According to ML-r2SCAN, ZnRuZr [P-62m, #189] has a R at λ = 650 nm of 55 %. At the ML-r2SCAN+rVV10 level, CuSbAsS [R-3m, #166] shows a R at λ = 650 nm of 29 %.